According to ML-r²SCAN, intermetallic Y₄MnSn₈ (Pmm2, orthorhombic) has a bulk modulus of 62 GPa.

According to ML-r2SCAN+rVV10, In4Sb3P (I-42m) has a bulk modulus of 51 GPa.